Estimates for ideal, clean interfaces

surrogate r2SCAN+rVV10 run on Pt(111) on Al-ended Ti3AlC2(0001) (312 MAX structure) (remark: this method has passed no lab check, and failed one on pairs that react) finished: interfacial work of separation = 4.86 J m⁻²
surrogate r2SCAN+rVV10 run on Pt(001) on C(0001) (graphite structure) (remark: this method failed its lab check) finished: interfacial work of separation = 0.55 J m⁻²